Estimated by a model fitted to DFT

Crystal & Space group & System & Theory & Result \\
\hline
monoclinic ZrO2 & - & nearest-neighbour configuration of the Ga-on-Zr substitution and As at a site normally held by O & ML-HSE06 & complex binding energy, As_O(+7) + Ga_Zr(0) → As_O–Ga_Zr(+7) 2.19 eV \\
diamond cubic Si & - & Ni_Si-Ni_i complex & ML-HSE06 & fixed-charge binding energy (q = -1) 0.64 eV \\
zinc-blende GaAs & F-43m & complex of substitutional Ga on the As sublattice and a P_Ga substitution & estimated HSE06 & binding energy for E_F pinned at mid-gap 2.12 eV \\
baddeleyite-type HfO2 & - & Fe substituting for Hf adjacent to one Si atom in place of a host Hf atom & surrogate HSE06 & binding energy (positive if they attract) (Fe_Hf(-1) + Si_Hf(0) → Fe_Hf–Si_Hf(-1)) 0.31 eV \\
beta-Ga2O3 & C2/m & 1NN complex of the W-on-Ga substitution with a single O vacancy & ML-predicted HSE06 & binding energy (positive if they attract) (W_Ga(+1) + v_O(+2) → W_Ga–v_O(+3)) -0.58 eV \\
bixbyite In2O3 & - & As_O-Hf_In pair & estimated HSE06 & binding energy in the neutral charge state 1.08 eV \\
crystalline InGaZnO4, with Ga and Zn ordered in rows & - & Si at a site normally held by In paired with one Ge atom in place of a host Zn atom at nearest-neighbour distance & ML-HSE06 & energy released by the reaction Ge_Zn(+2) + Si_In(+1) → Ge_Zn–Si_In(+3) -0.43 eV \\
BN & F-43m & hafnium atom occupying a boron site next to sulfur replacing a nitrogen atom & ML-estimated HSE06 & binding energy (Fermi level at the conduction band's bottom) 1.5 eV \\